Fm-3m Au(100) on Pbcn MgNb2O6(010) was studied in ML-r2SCAN+rVV10 with HSE06 band edges (remark: this method failed a lab check), where its electron barrier equals 1.67 eV.
trigonal SiO$_2$(01$\bar{1}$1) covered by tetragonal NbAs(103) was studied in ML-r2SCAN+rVV10 with HSE06 band edges (remark: this method failed a lab check), where its electron barrier equals 3.70 eV.
Within ML-r2SCAN+rVV10 with HSE06 band edges, cubic SrF$_2$(111) covered by tetragonal W$_5$Si$_3$(100) (remark: this method failed a lab check) is found to have an electron barrier of 2.81 eV.
orthorhombic SrCaSn(001) covered by cubic TiC(100) was studied in ML-r2SCAN+rVV10 with HSE06 band edges (remark: this method failed a lab check), where its electron barrier equals 0.60 eV.
Within ML-r2SCAN+rVV10 with HSE06 band edges, 6H SiC(10$\bar{1}$0) covered by cubic ErSb(100) (remark: this method failed a lab check; 4f levels left out) is found to have an electron barrier of 1.52 eV.
orthorhombic GeAsSe(001) covered by bcc V(110) was studied in ML-r2SCAN+rVV10 with HSE06 band edges (remark: this method failed a lab check), where its electron barrier equals 1.26 eV.
Within ML-r2SCAN+rVV10 with HSE06 band edges, trigonal B$_2$O$_3$(01$\bar{1}$1) covered by cubic Fe$_4$N(100) (remark: this method failed a lab check) is found to have an electron barrier of 3.12 eV.
rock-salt LiH(100) covered by α2-Ti$_3$Al(10$\bar{1}$0) was studied in ML-r2SCAN+rVV10 with HSE06 band edges (remark: this method failed a lab check), where its electron barrier equals 0.94 eV.
Within ML-r2SCAN+rVV10 with HSE06 band edges, rhombohedral RbLuO$_2$(10$\bar{1}$4) covered by bcc Nb(100) (remark: this method failed a lab check) is found to have an electron barrier of 0.77 eV.
Within ML-r2SCAN+rVV10 with HSE06 band edges, tetragonal K$_2$HgO$_2$(001) covered by trigonal SiTe$_2$(10$\bar{1}$0) (remark: this method failed a lab check) is found to have an electron barrier of 2.69 eV.
hexagonal Sr$_3$GaN$_3$(0001) covered by rhombohedral Bi(0001) was studied in ML-r2SCAN+rVV10 with HSE06 band edges (remark: this method failed a lab check), where its electron barrier equals 0.09 eV.
monoclinic ZnV$_2$O$_6$(10$\bar{1}$) covered by CsCl-type TbZn(100) was studied in ML-r2SCAN+rVV10 with HSE06 band edges (remark: this method failed a lab check; 4f levels left out), where its electron barrier equals 0.41 eV.
Within ML-r2SCAN+rVV10 with HSE06 band edges, Fm-3m Ir(110) on F-43m BeSe(110) (remark: this method failed a lab check) is found to have an electron barrier of 1.74 eV.
X$_1$-La$_2$SiO$_5$(010) covered by cubic ScSb(100), coincidence cell 3 was studied in ML-r2SCAN+rVV10 with HSE06 band edges (remark: this method failed a lab check), where its electron barrier equals 2.16 eV.
perovskite YScO$_3$(100) covered by hexagonal TiB$_2$(0001) was studied in ML-r2SCAN+rVV10 with HSE06 band edges (remark: this method failed a lab check), where its electron barrier equals 1.72 eV.
P63/mmc Zr2InN(0001) on Pn-3m Cu2O(111) was studied in ML-r2SCAN+rVV10 with HSE06 band edges (remark: this method failed a lab check), where its electron barrier equals 0.61 eV.